Surrogate-model predictions

Calculations on a film of Be(0001) on BaO-terminated BaTiO3(001) (cubic perovskite type) with estimated r²SCAN+rVV10 (remark: this method failed a lab check: a work of adhesion's change between two substrates) yield an ideal work of separation (W_sep) of 0.82 J/m². Calculations on the Hf3AlN(001)/HfRu(100) interface with estimated r²SCAN+rVV10 yield a separation work of 4.9 J/m². Calculations on the LuPd(100)/Ti3Al(0001) interface with estimated r²SCAN+rVV10 yield a separation work of 3.48 J/m². Calculations on the Cr3C2(001)/FeGa3(001) interface with estimated r²SCAN+rVV10 (remark: this method failed a lab check: work of separation) yield a separation work of 3.4 J/m².